Machine-learning estimates, not calculations

crystal; symmetry; case; functional; migration barrier [eV]
wurtzite beryllium oxide; -; iron–vacancy pair moving on the beryllium sublattice, doubly negative; ML-DFT-r2SCAN; 2.48
diamond-cubic silicon; -; gold–vacancy pair moving on the silicon sublattice, singly positive; ML-predicted DFT-r2SCAN; 1.17
rhombohedral lithium tantalate; -; diffusion of interstitial argon, net charge 0; estimated DFT-r2SCAN; 0.95
polar orthorhombic hafnium oxide; -; diffusion of interstitial sulfur, net charge 0; ML-estimated DFT-r2SCAN; 1.05
zircon-type hafnium silicate; -; tellurium–vacancy pair moving on the oxygen sublattice, doubly positive; ML-DFT-r2SCAN; 3.58
bixbyite scandium oxide; -; diffusion of interstitial tantalum, net charge +5; estimated DFT-r2SCAN; 2.33
zinc-blende ZnSe; -; diffusion of interstitial tin, doubly positive; surrogate DFT-r2SCAN; 0.99
bixbyite yttrium oxide; -; cadmium–vacancy pair moving on the yttrium sublattice, net charge -4; ML-predicted DFT-HSE06; 2.38
zinc-blende aluminum arsenide; -; nitrogen–vacancy pair moving on the arsenic sublattice, singly negative; ML-predicted DFT-r2SCAN; 2.95
corundum alumina; -; iron–vacancy pair moving on the aluminum sublattice, net charge -4; estimated DFT-HSE06; 2.35
diamond-cubic carbon; -; diffusion of interstitial zirconium, doubly positive; ML-estimated DFT-r2SCAN; 2.31
zinc-blende gallium antimonide; -; diffusion of interstitial gold, singly positive; surrogate DFT-r2SCAN; 0.32
bcc molybdenum; -; hydrogen–vacancy pair moving on the molybdenum sublattice; estimated DFT-r2SCAN; 0.95
ZrO2; P42/nmc; Co migration by the interstitial mechanism, tetragonal, charge 0; ML-DFT-r2SCAN; 1.58
rutile germanium dioxide; -; diffusion of interstitial molybdenum, doubly positive; surrogate DFT-HSE06; 1.49
TiN; Fm-3m; Zn migration by the vacancy mechanism, rock-salt, on N's site, paired with a vacancy of N; ML-DFT-r2SCAN; 3.54
wurtzite aluminum nitride; -; diffusion of interstitial phosphorus, net charge +5; estimated DFT-r2SCAN; 3.11
anatase titanium dioxide; -; diffusion of interstitial cobalt, doubly positive; ML-predicted DFT-r2SCAN; 0.83
fcc silver; -; tin–vacancy pair moving on the silver sublattice; ML-predicted DFT-r2SCAN; 0.63
fcc nickel; -; oxygen–vacancy pair moving on the nickel sublattice; ML-predicted DFT-r2SCAN; 1.07
Ga2O3; C2/m; Ge migration by the interstitial mechanism, β-phase, charge 0; ML-DFT-r2SCAN; 0.51
ordered crystalline IGZO; -; diffusion of interstitial cobalt, triply positive; estimated DFT-HSE06; 1.02
hcp titanium; -; selenium–vacancy pair moving on the titanium sublattice; estimated DFT-r2SCAN; 1.01
Cu2O; Pn-3m; Mn migration by the interstitial mechanism, cuprite, charge +3; ML-estimated DFT-r2SCAN; 0.49
zinc-blende cadmium telluride; -; diffusion of interstitial zirconium, net charge +4; ML-estimated DFT-r2SCAN; 1.44
wurtzite zinc oxide; -; diffusion of interstitial iron, triply positive; ML-DFT-r2SCAN; 0.92
zinc-blende ZnTe; -; iron–vacancy pair moving on the zinc sublattice, triply negative; ML-predicted DFT-r2SCAN; 1.31
MgO; Fm-3m; C migration by the interstitial mechanism, rock-salt, charge +2; ML-predicted DFT-r2SCAN; 2.22
ordered ferroelectric HZO; -; diffusion of interstitial nitrogen, singly positive; ML-predicted DFT-r2SCAN; 1.26
rock-salt zirconium nitride; -; niobium–vacancy pair moving on the nitrogen sublattice; ML-DFT-r2SCAN; 3.93